Surrogate-model predictions

A manganese interstitial beside chlorine replacing a carbon atom in 4H-SiC was studied in ML-HSE06 (remark: shallow levels aren't counted), where its transition level for 0/-1 relative to the VBM equals 2.92 eV.

Within estimated HSE06, As on N's site next to interstitial Na in 2H-AlN is found to have a binding energy for As_N(+3) + Na_i(+1) → As_N–Na_i(+4) of -0.92 eV.

A complex of Au in place of one Ge atom and an extra, interstitial H atom in SiGe, ordered as zinc blende (the real alloy is random) was studied in ML-predicted HSE06 (remark: shallow levels aren't counted), where its E_C − ε(-1/-2) equals 0.26 eV.

Within surrogate HSE06, Sn on the Zn sublattice directly beside the S_O substitutional defect in B4 ZnO (remark: shallow levels aren't counted) is found to have a +1/0 ionization level above the VBM of 2.46 eV.

Fe on Ga's site next to Li on In's site in In0.5Ga0.5As, with In and Ga in alternate (001) planes (the real alloy is mostly random) was studied in ML-predicted HSE06, where its fixed-charge binding energy (q = -1) equals 0.25 eV.

P on Hf's site next to interstitial N in monoclinic HfO2 (space group P21/c) was studied in ML-predicted HSE06 (remark: shallow levels aren't counted), where its depth of the 0/-2 level below the CBM equals 2.34 eV.

Within ML-predicted HSE06, Li on the Al sublattice directly beside a single Zn atom replacing Al in alpha-Al2O3 is found to have a binding energy (attraction positive) for Li_Al(0) + Zn_Al(-1) → Li_Al–Zn_Al(-1) of 0.39 eV.

Within ML-predicted HSE06, a V_Si vacancy paired with a N_i interstitial in silicon is found to have a pair binding energy for a Fermi level at mid-gap of 2.83 eV.

A complex of a Cl atom occupying a N site and a H atom at an interstitial site in wurtzite GaN was studied in ML-predicted HSE06, where its energy released by the reaction Cl_N(+2) + H_i(+1) → Cl_N–H_i(+3) equals -0.79 eV.

Nb hopping via vacancies in ZnTe (space group F-43m) (zinc-blende, on Zn's site, paired with a vacancy of Zn, charge -2) was studied in ML-predicted r2SCAN, where its activation energy for migration equals 1.43 eV.

C on the O sublattice in the first coordination shell of one Te atom in place of a host O atom in rutile SnO2 was studied in estimated HSE06 (remark: shallow levels aren't counted), where its (+6/+4) level measured from the valence band maximum equals 0.98 eV.

The Lu_Zn-Na_i complex in zinc-blende ZnSe was studied in surrogate HSE06, where its binding energy (positive if they attract) (Fermi level at the valence band's top) equals -0.31 eV.

Within ML-estimated r2SCAN, C in interstitial configuration in the -2 charge state in rock-salt MgO is found to have a migration barrier of 2.23 eV.

A vacant molybdenum site beside copper substituting for molybdenum in 2H-MoS2 was studied in ML-estimated HSE06 (remark: shallow levels aren't counted), where its -1/-2 charge-state transition energy above the VBM equals 0.67 eV.

Within ML-HSE06, the S monovacancy with the Ti_W substitutional defect as its nearest neighbour in bulk 2H-WS2 (remark: shallow levels aren't counted) is found to have a -1/-2 thermodynamic level (from VBM) of 0.74 eV.

Nb on Zr's site next to interstitial Cl in monoclinic ZrO2 was studied in surrogate HSE06 (remark: shallow levels aren't counted), where its transition level above valence band (+1/0) equals 3.25 eV.